Machine-learning estimates, not calculations

| Crystal | Symmetry | Case | Method | Remark | Result |
|---|---|---|---|---|---|
| 4H-SiC | - | S_Si substitutional defect with the Sb_C substitutional defect as its nearest neighbour | surrogate HSE06 | - | equilibrium binding energy at mid-gap 0.1 eV |
| baddeleyite-type HfO2 | - | Li-on-Hf substitution with the Fe-on-Hf substitution as its nearest neighbour | estimated HSE06 | - | binding energy (Fermi level at mid-gap) -0.43 eV |
| diamond cubic Si | Fd-3m | single Si interstitial in the first coordination shell of Re on the Si sublattice | ML-HSE06 | shallow levels aren't counted | transition level for +2/+1 relative to the VBM 0 eV |
| corundum (Al2O3) | - | tantalum at an aluminum site beside a Mg_Al substitution | surrogate HSE06 | - | pair binding energy (Mg_Al(-1) + Ta_Al(-1) → Mg_Al–Ta_Al(-2)) -0.23 eV |